Machine-learning estimates, not calculations

Compound  Space group  Case  Theory  Remark  Result
α-gallium mononitride  -  substitutional Mg impurity at the Ga site adjacent to a substitutional Sr impurity at the Ga site  ML-predicted hybrid DFT (HSE06)  shallow levels aren't counted  (−1/−2) defect level above the top of the valence band 1.38 eV
β-gallium sesquioxide  -  substitutional Mg impurity at the Ga site adjacent to a substitutional W impurity at the Ga site  estimated hybrid DFT (HSE06)  shallow levels aren't counted  (0/−1) defect level above the top of the valence band 3.98 eV
2H-aluminium nitride  -  substitutional Sr impurity at the Al site adjacent to a N monovacancy  estimated hybrid DFT (HSE06)  shallow levels aren't counted  (0/−1) defect level above the top of the valence band 4.63 eV
zinc-blende cadmium(II) telluride  F-43m, #216  substitutional C impurity at the Te site adjacent to a substitutional Mo impurity at the Cd site  ML-predicted hybrid DFT (HSE06)  shallow levels aren't counted  (+1/−1) defect level above the top of the valence band 0.26 eV
rhombohedral perovskite lanthanum aluminium oxide  -  substitutional Ag impurity at the Al site adjacent to a substitutional Ge impurity at the La site  ML-estimated hybrid DFT (HSE06)  shallow levels aren't counted  (−3/−5) defect level above the top of the valence band 5.32 eV
4H-carborundum  P63mc, #186  interstitial Cu atom adjacent to an interstitial F atom  ML-hybrid DFT (HSE06)  shallow levels aren't counted  (+2/0) defect level above the top of the valence band 0.52 eV
alpha-aluminum(III) oxide  R-3c, #167  substitutional Br impurity at the O site adjacent to a substitutional N impurity at the O site  estimated hybrid DFT (HSE06)  shallow levels aren't counted  (+1/0) defect level above the top of the valence band 2.64 eV
zinc-blende gallium monoarsenide  F-43m, #216  substitutional Ti impurity at the Ga site adjacent to an interstitial Cr atom  ML-estimated hybrid DFT (HSE06)  shallow levels aren't counted  (+2/+1) defect level above the top of the valence band 0.17 eV
quartz (silicon(IV) oxide)  P3221, #154  interstitial K atom adjacent to an interstitial K atom  ML-hybrid DFT (HSE06)  shallow levels aren't counted  (+2/0) defect level above the top of the valence band 5.05 eV
wurtzite ZnO  P63mc  C on O's site next to S on O's site  ML-predicted hybrid DFT (HSE06)  shallow levels aren't counted  (+1/0) defect level above the top of the valence band 1.02 eV
m-zirconium(IV) oxide  -  substitutional Al impurity at the Zr site adjacent to an interstitial Be atom  surrogate hybrid DFT (HSE06)  shallow levels aren't counted  (+2/+1) defect level above the top of the valence band 0.3 eV
A-lanthanum sesquioxide  -  substitutional Ge impurity at the La site adjacent to a substitutional Mg impurity at the La site  ML-predicted hybrid DFT (HSE06)  shallow levels aren't counted  (+2/0) defect level above the top of the valence band 0.8 eV
orthorhombic hafnium(IV) oxide  Pca21, #29  substitutional Sn impurity at the Hf site adjacent to an interstitial Ni atom  surrogate hybrid DFT (HSE06)  shallow levels aren't counted  (+4/+3) defect level above the top of the valence band 0.9 eV
diamond-cubic germanium  Fd-3m, #227  substitutional La atom adjacent to a substitutional Sn atom  ML-estimated hybrid DFT (HSE06)  shallow levels aren't counted  (0/−1) defect level above the top of the valence band 0.36 eV
β-trisilicon tetranitride  -  substitutional C impurity at the Si site adjacent to a substitutional Zr impurity at the Si site  ML-predicted hybrid DFT (HSE06)  shallow levels aren't counted  (−3/−4) defect level above the top of the valence band 5.29 eV
rutile TiO2  P42/mnm  interstitial Cl next to interstitial H  ML-estimated hybrid DFT (HSE06)  shallow levels aren't counted  (+1/0) defect level above the top of the valence band 2.7 eV